Estimates, from a fitted model

Columns: ML-estimated thermal expansion coefficient α [10⁻⁶ K⁻¹]; ML-estimated θ_D [K]; ML-estimated ΔH_f [eV/atom]
V5SnB2: 8.6, 547, -0.49
ZrSiNi2: 10.7, 403, -0.78
Bi2S2O7: 14.5, 270, -1.36
Cs4Zn3Se5: 25.2, 159, -1.22
NaSn2Br9: 32.0, 117, -0.97
Sb3.18As0.82: 12.8, 205, -0.03
Cu2Ga0.02Ge0.98Se3: 9.5, 245, -0.30
Eu3Fe2Se5: 13.8, 207, -1.51
CuAsO: 10.1, 266, -0.64
Sr0.7Zn0.3O (Fm-3m, no. 225): 12.7, 408, -2.68
K12Sb4Te13: 31.1, 133, -0.87
Al0.93Gd0.07: 16.9, 429, -0.16
HfW2S8: 7.0, 199, -0.75
Sr3Cr2(SnO4)3: 8.7, 475, -2.54
Hf2SN: 7.9, 408, -1.81
Ge3Ni0.96Rh0.04Sr: 16.0, 317, -0.49